V3Ag (Pm-3n), V migration by the vacancy mechanism, path: the easiest by ML-r2SCAN on a learned potential's paths -> migration energy 0.7 eV
Al7 O16 Sr6 (Pmc21, No. 26), strontium vacancy hopping, path: the easiest by ML-r2SCAN on a learned potential's paths -> migration energy 1.7 eV
barium fluorapatite (Ba5(PO4)3F), Ba_i migration, ion charge: 2, path: the easiest by ML-r2SCAN on a learned potential's paths -> migration energy 1.2 eV
Ag2 B1 In1 Te4 (I-4, No. 82), silver vacancy hopping, ion charge: 2, path: the easiest by ML-r2SCAN on a learned potential's paths -> migration energy 0.5 eV
Zn2(TeO3)Br2 (Pccn), Zn migration by the interstitial mechanism, charge: 2, path: the easiest by ML-HSE06 on a learned potential's paths -> migration energy 0.7 eV
Ca3 S1 Si1 (Pm-3m, No. 221), Ca_i migration, ion charge: 2, path: the easiest by ML-r2SCAN on a learned potential's paths -> migration energy 0.2 eV
Sr2Ga2Se5 (Pna21), Ga migration by the vacancy mechanism, charge: 2, path: the easiest by ML-HSE06 on a learned potential's paths -> migration energy 0.9 eV
Au2 C1 Se1 (Amm2, No. 38), C_i migration, path: the easiest by ML-r2SCAN on a learned potential's paths -> migration energy 1.0 eV
Ca9 Ge4 Mg3 N16 Sr4 (P-1, No. 2), Mg_i migration, ion charge: 2, path: the easiest by ML-HSE06 on a learned potential's paths -> migration energy 0.8 eV
double perovskite Ca2MnWO6, oxygen vacancy hopping, ion charge: 2, path: the easiest by ML-r2SCAN+U on a learned potential's paths -> migration energy 1.1 eV
Pr(HF)(BiF4)2F (P21/m), H migration by the vacancy mechanism, charge: 1, path: the easiest by ML-r2SCAN on a learned potential's paths -> migration energy 1.4 eV
Al4 Cu1 Ni1 O8 (I41md, No. 109), nickel vacancy hopping, ion charge: 2, path: the easiest by ML-HSE06 on a learned potential's paths -> migration energy 1.4 eV
O6 Sr1 Te1 Zn2 (C2/c, No. 15), strontium vacancy hopping, ion charge: 2, path: the easiest by ML-r2SCAN on a learned potential's paths -> migration energy 2.0 eV
Ge2 Sc1 (P6/mmm, No. 191), germanium vacancy hopping, path: the easiest by ML-r2SCAN on a learned potential's paths -> migration energy 0.2 eV
Cs2 Li2 Se1 Te1 (P4mm, No. 99), Li_i migration, ion charge: 2, path: the easiest by ML-r2SCAN+rVV10 on a learned potential's paths -> migration energy 0.3 eV
Ca5MnBi3 (P63/mcm), Ca migration by the vacancy mechanism, path: the easiest by ML-r2SCAN+rVV10 on a learned potential's paths -> migration energy 0.7 eV